# Output of a DFT surrogate (not first-principles results)

ML-r²SCAN predicts that Sr2Pd2HfS5 (Pmma, #51) has an elastic constant (C44) of 23 GPa.
ML-r²SCAN predicts that In2WO4 (Fd-3m, #227) (at T = 300 K) has a lattice thermal diffusivity of 0.5 mm²/s.